Formula; Symmetry; Functional; Formation enthalpy [eV/atom]
orthorhombic Ti₃CoZn; Cmmm; ML-DFT-r2SCAN; -0.19
orthorhombic ZnGe₃Pt₂Au₄; P222; ML-DFT-r2SCAN; -0.17